Approximate values from a learned model for real and hypothetical materials (not simulated directly)

At the ML-r2SCAN meta-GGA level, Cr10 Ir3 Mo12 Ta5 (space group #12) shows a resistivity times mean free path of 19 ×10⁻¹⁶ Ω m².